# Estimates from a network trained on simulations

Calculations on LaMgNiSn₂ (No. 129) with ML-r²SCAN, quasi-harmonic to first order yield an average linear CTE at 300 K (r2SCAN) of 13.5 10⁻⁶/K.
With ML-r2SCAN, we obtain for TiCd₂ (No. 164) a formation enthalpy of -0.02 eV/atom.
With ML-r2SCAN, we obtain for the a-HfSiO₄/crystalline Mo₃Rh interface, with 4.5 interfacial O atoms per nm² (remark: a learned potential made the glass) an unrelaxed Wad of 1.56 J m⁻².
With ML-r²SCAN with HSE06 band edges, we obtain for ErPt₂ deposited on GaP (110) (remark: this method failed a lab check; 4f levels left out) an n-type Schottky barrier height of 1.19 eV.
Calculations on amorphous Fe63Al27Sc10 oxide with ML-r2SCAN (remark: a learned potential made the glass) yield a static k value of 13.6.
Calculations on amorphous Ga₂₉.₂Sc₁₀.₈O₆₀ with ML-HSE06 (remark: a learned potential made the glass) yield an estimated band gap including tail states of 4.43 eV.
With ML-r2SCAN, we obtain for Ra₃Sc₄O₉ (No. 148) an optical dielectric constant calculated with r2SCAN of 4.36.
With ML-r²SCAN+rVV10, we obtain for Cs₃B₃Te₂Se₄ (No. 15) a bulk modulus B0 of 14.3 GPa.
Calculations on Co₇Ge₃O₁₅ (No. 1) with ML-HSE06 yield an estimated VBM–CBM gap of 2.42 eV.
Calculations on CaSn0.25Ti0.75O3/KNbO3 on LaScO3(001) with an ML model of a dielectric-dependent hybrid+SOC (remark: this method failed a lab check) yield a conduction band offset ΔEc (positive if lower in CaSn₀.₂₅Ti₀.₇₅O₃) of -0.80 eV.
With ML-r²SCAN+U, we obtain for CaIrSnO₄ (No. 74) an estimated VBM–CBM gap of 0.09 eV.
With ML-r2SCAN, we obtain for Na₄SrZn₂NiO₁₁ (No. 14) a r2SCAN-BTE orientationally averaged lattice thermal conductivity at 300 K in the isotopically pure limit of 2.11 W/(m K).
Calculations on GaAs0.625P0.375/Hg0.3125Mg0.6875S on Ge(110) with ML-HSE06+SOC (remark: this method failed a lab check) yield a conduction band offset ΔEc (positive if lower in GaAs₀.₆₂₅P₀.₃₇₅) of -0.46 eV.
Calculations on the (0001) MnTa₄S₁₀ surface (No. 160) with ML-r²SCAN+rVV10 yield a work function φ of 6.01 eV.
With ML-r2SCAN, we obtain for the (11-2) surface of LiSrMgSiN3 (C2/m) an ionization potential of 3.24 eV.
With ML-HSE06, we obtain for Tl-site Pb in TlAgZn₂As₂S₆ (No. 23) (remark: further charges may be stable) an acceptor ionization energy (-/0) of 1.84 eV.
With ML-r2SCAN, we obtain for TiIr5O12 (Imm2) an estimated VBM–CBM gap of 0.00 eV.
With ML-r²SCAN with HSE06 band edges, we obtain for Sc-site Ti in Ba₂ScTaO₆ (No. 225) (remark: further charges may be stable) a trap level Et − Ev (0/+) of 3.95 eV.
With ML-r²SCAN+rVV10 with HSE06 band edges, we obtain for P213 FeSi(100) on Pm-3m SrTiO3(100) a valence band offset ΔEv (positive if lower in SrTiO₃) of 2.10 eV.
With ML-r²SCAN with HSE06 band edges, we obtain for NbAu2 on AlGaN2(10-10) (remark: this method failed a lab check) an n-type Schottky barrier height of 1.55 eV.
Calculations on the (103) surface of Co3IrPt26 (P-1) with ML-r2SCAN yield a surface energy γ of 1.83 J m⁻².
With ML-r²SCAN+rVV10, we obtain for Be₂SO (No. 216) a r2SCAN-BTE orientationally averaged lattice thermal conductivity at 300 K in the isotopically pure limit of 129 W/(m K).
Calculations on H at an interstitial site in Na₃Sn₂ClF₆ (No. 167) with ML-r²SCAN with HSE06 band edges (remark: further charges may be stable) yield an acceptor ionization energy (-/0) of 2.69 eV.
With ML-r²SCAN+rVV10, we obtain for amorphous LaBaMoO (atomic ratio La:Ba:Mo:O = 53:25:16:6, mass density 2.374 g cm⁻³) (remark: a learned potential made the glass) a formation energy per atom of -0.08 eV/atom.
With ML-HSE06, we obtain for the (010) barium hexaselenohypodiphosphate surface (No. 14) (from the bulk band edges) an ionization potential of 6.17 eV.
With ML-r2SCAN, we obtain for Rb₂Si(PO₄)₂ (No. 147) an electron effective mass m* of 0.52 m_0.
Calculations on a film of C2/c NdNbO₄ (110) on Cmcm SnSe (010) with ML-r²SCAN+rVV10 (remark: this method failed a lab check) yield a work of separation per unit area of 0.62 J m⁻².
With ML-HSE06+SOC, we obtain for the ZnTe/AlAs₀.₁₂₅Sb₀.₈₇₅ heterojunction grown on InP(001) (remark: this method failed a lab check) a conduction band offset ΔEc (positive if lower in ZnTe) of -0.44 eV.
Calculations on the dilute limit of Sc doping in titanium (No. 223) with ML-r2SCAN yield a ΔH_sol (elemental solute reference) of 0.57 eV.
Calculations on antisite Ti on the Sn sublattice in TiGa₂Sn₃O₁₁ (No. 2) with ML-r²SCAN with HSE06 band edges (remark: further charges may be stable) yield an acceptor ionization energy (-/0) of 3.73 eV.
With ML-r2SCAN, we obtain for the (010) K₂MgS₂ surface (No. 71) an ionization potential of 4.17 eV.
With ML-r2SCAN, we obtain for the a-HfSiO₄/WSi interface (remark: a learned potential made the glass) an unrelaxed Wad of 0.78 J m⁻².